{"compound": "ZrNbP (102) surface", "space_group": "P4/nmm", "method": "ML-DFT-r2SCAN", "work function φ [eV]": 3.84}
{"compound": "CaAu5Zn", "space_group": "Pnma", "system": "(210) surface", "method": "ML-DFT-r2SCAN", "work function φ [eV]": 4.23}